# Values estimated by a neural network for materials that may not exist (not simulated directly)

amorphous Hf44Zr42Al14 oxide was studied in ML-r²SCAN (remark: a learned potential made the glass), where its static dielectric constant equals 19.8. Within ML-r²SCAN, a-Al-Sr-O-N (cation ratio Al:Sr = 52:48, N/(N+O) = 0.07) (remark: a learned potential made the glass) is found to have a static dielectric constant of 11.1. Within ML-r²SCAN, amorphous Zr<sub>29.8</sub>Pb<sub>9.9</sub>O<sub>41.6</sub>N<sub>18.7</sub> (remark: a learned potential made the glass) is found to have a static dielectric constant of 27.3. Within ML-r²SCAN, amorphous Ba-Pb-Si-O (cation ratio Ba:Pb:Si = 73:19:8) (remark: a learned potential made the glass) is found to have a static dielectric constant of 16.4. amorphous Te-Bi-Ge-O (cation ratio Te:Bi:Ge = 56:24:20) was studied in ML-r²SCAN (remark: a learned potential made the glass), where its static dielectric constant equals 19.6. amorphous Sn-Ga-Si-O (cation ratio Sn:Ga:Si = 63:28:9) was studied in ML-r²SCAN (remark: a learned potential made the glass), where its static dielectric constant equals 13.0. Within ML-r²SCAN, amorphous Ge-Ga-Si-O (cation ratio Ge:Ga:Si = 43:35:22) (remark: a learned potential made the glass) is found to have a static dielectric constant of 6.91. amorphous Pb-Ti-Zr-La-O (cation ratio Pb:Ti:Zr:La = 34:26:24:16) was studied in ML-r²SCAN (remark: a learned potential made the glass), where its static dielectric constant equals 23.6. Within ML-r²SCAN, amorphous Zr-Zn-O (cation ratio Zr:Zn = 66:34) (remark: a learned potential made the glass) is found to have a static dielectric constant of 21.6. Within ML-r²SCAN, amorphous La-Si-B-O (cation ratio La:Si:B = 55:36:9) (remark: a learned potential made the glass) is found to have a static dielectric constant of 15.4. Within ML-r²SCAN, amorphous Si68Sr22B10 oxide (remark: a learned potential made the glass) is found to have a static dielectric constant of 6.07. Within ML-r²SCAN, amorphous Nb-Pb-Bi-O (cation ratio Nb:Pb:Bi = 55:33:12) (remark: a learned potential made the glass) is found to have a static dielectric constant of 24.8. Within ML-r²SCAN, amorphous Si-P-Li-O (cation ratio Si:P:Li = 82:13:5) (remark: a learned potential made the glass) is found to have a static dielectric constant of 4.11. Within ML-r²SCAN, amorphous In-Sn-W-Zn-O (cation ratio In:Sn:W:Zn = 37:36:15:12) (remark: a learned potential made the glass) is found to have a static dielectric constant of 15.7. amorphous Hf<sub>20.2</sub>Al<sub>20.2</sub>O<sub>37.6</sub>N<sub>22.1</sub> was studied in ML-r²SCAN (remark: a learned potential made the glass), where its static dielectric constant equals 16.4. amorphous Ge-Se-S-As (28 at.% Se, 27 at.% S and 14 at.% As, balance Ge) was studied in ML-r²SCAN (remark: a learned potential made the glass), where its static dielectric constant equals 10.4.